Learned estimates of DFT results for known or invented materials (not calculations)

tetragonal Ga$_4$GeSb$_2$O (No. 121) by ML-r²SCAN+rVV10 -> E$_{coh}$ per atom 3.45 eV/atom
Sc2Cr3O12 (P-421m) by ML-r2SCAN -> E$_{coh}$ per atom 5.51 eV/atom